These calculated values have been blurred a little, so none is exact.

Q: What is the approximate dielectric-dependent hybrid + spin-orbit coupling valence band offset ΔEv (positive if lower in β-AlIn0.25Ga0.75O3) for a β-(Al0.25Ga0.75)2O3/β-AlIn0.25Ga0.75O3 heterostructure, pseudomorphic on β-AlIn0.25Ga0.75O3(−201) (remark: this method failed a lab check: barrier for holes)? A: about -0.03 eV.
For a ZrSe2/BiITe heterobilayer, the conduction band offset ΔEc (positive if lower in BiITe) at the approximate r2SCAN+rVV10 with HSE06 band edges level of theory is -0.20 eV.
The approximate r2SCAN functional places the ΔG_seg (bulk → GB) for Pb-doped Ta at 700 K at -0.63 eV.
For a system consisting of Zr interstitial migration in tin oxide SnO2 (P42/mnm, rutile, q = +4), the approximate r2SCAN upper-bound estimate of the three-dimensional migration energy barrier is 2.0 eV.
Applied to Ca on Ga's site next to a vacancy of Ga in wurtzite GaN (P63mc) (remark: the host may rearrange around Ca_Ga–v_Ga(-1); Ca_Ga–v_Ga can rearrange into a lower defect), approximate HSE06 gives the metastable ε(−2/−1) − Ev as 2.5 eV.
Checked the approximate HSE06 + spin-orbit coupling conduction band offset ΔEc (positive if lower in Zn0.8125Mg0.1875S0.125Se0.875) for a Zn0.8125Mg0.1875S0.125Se0.875/InAlP (75% In) heterostructure, pseudomorphic on GaAs(110) (remark: this method failed a lab check: barrier for electrons) and got 0.50 eV.
Based on approximate r2SCAN, the metastable ε(+5/+6) − Ev for the C(O)–Ga(Al) pair in alpha-Al2O3 (remark: C_O–Ga_Al(+6) may not be converged) is estimated at 0.8 eV.
For a CoCr gate electrode on amorphous ZrO2 (remark: a learned potential made the glass), approximate r2SCAN gives the unrelaxed work of separation as 1.83 J/m^2.
Going by approximate HSE06, the ε(0/+1) − Ev for the C(O)–La(Hf) pair in hafnium oxide HfO2 (Pca21) should be 3.53 eV.
In this work, the E_seg per defect for the Cl-doped Ir Σ3(111) GB (substitution at the open site, 2-fold cell) at the approximate r2SCAN level is -2.21 eV.
Entry for Ge on (001)-oriented Si0.25Ge0.75 with Zn occupying Ge or Si lattice sites at the interface (1.59×10¹⁴ per cm²) (remark: the alloy is an ordered stand-in): approximate HSE06 relative energy (Si site in bulk-like Si0.25Ge0.75 vs. main interface site) = about 0.15 eV.
